Approximate values: calculated results with some random noise added.

Next is the gallium dopant replacing silicon at site 1 of atomic plane 3 (coordinated by 4 Si) at the interface between silicon and amorphous Ti$_{0.50}$Si$_{0.50}$, sample 1, where approximate r2SCAN (VASP, relaxed, k points: 4) puts the change in electron Schottky barrier height at about 0.14 eV.
The change in electron Schottky barrier height for substitutional In on Ge site 4, coordinated by 1 Ti, 1 Ge and 3 Si, in atomic layer 3 of the Si$_{0.5}$Ge$_{0.5}$/amorphous Ti$_{0.33}$(Si,Ge)0.67 interface (sample 4), according to approximate r2SCAN (VASP, relaxed), is about 0.44 eV.
For the gallium dopant replacing silicon at site 2 of atomic plane 5 (coordinated by 4 Si) at the interface between silicon and amorphous Ti$_{0.50}$Si$_{0.50}$, sample 1, we find the approximate r2SCAN (VASP, relaxed, cells: 2) change in electron Schottky barrier height to be about 0.72 eV.
For the change in electron Schottky barrier height for Ga in a void of the film (site 1, with 2 Ti and 8 Si as neighbours) at a contact of amorphous Ti0.50Si0.50 on Si, sample 10, the approximate r2SCAN (VASP, relaxed) value is 0.18 eV.
The approximate r2SCAN (Ansatz, on VASP's structure) functional places the change in electron Schottky barrier height for sample 1 of the Si$_{0.5}$Ge$_{0.5}$/amorphous Ti$_{0.62}$(Si,Ge)0.38 junction with Si replaced by P at site 3 of plane 1 (neighbour shell of 2 Ti, 1 Ge and 2 Si) at -0.24 eV.
With the approximate HSE06 with spin–orbit coupling functional, the change in electron Schottky barrier height for P in place of Ge in the film of an a-Ti$_{0.50}$(Si,Ge)0.50-on-Si$_{0.5}$Ge$_{0.5}$ contact (site 6 of wide sample 4, coordination 5 Ti + 1 Ge + 1 Si) works out to about 0.04 eV.
For the change in electron Schottky barrier height of the arsenic dopant replacing silicon at site 1 of atomic plane 4 (coordinated by 4 Si) at the interface between silicon and amorphous Zr$_{0.50}$Si$_{0.50}$, sample 2, approximate r2SCAN (VASP, relaxed) yields about -0.12 eV.
In the approximate HSE06 with spin–orbit coupling description of As in a void on the film side of the a-Ti$_{0.50}$(Si,Ge)0.50/Si$_{0.5}$Ge$_{0.5}$ interface (sample 17, site 3, coordinated by 3 Ti, 2 Ge and 2 Si), the change in electron Schottky barrier height is about 0.20 eV.
In this work, the change in electron Schottky barrier height for the As-doped a-Ti$_{0.50}$Si$_{0.50}$/Si contact (wide sample 9, dopant on Si site 2 in plane 1, coordination: 1 Ti + 4 Si) at the approximate HSE06 with spin–orbit coupling level is -0.03 eV.
When the sulfur dopant replacing silicon at site 2 of atomic plane 2 (coordinated by 4 Si) at the interface between silicon and amorphous Ni$_{0.50}$Si$_{0.50}$, sample 4 is treated with approximate r2SCAN (VASP, unrelaxed), the change in electron Schottky barrier height is -0.81 eV.
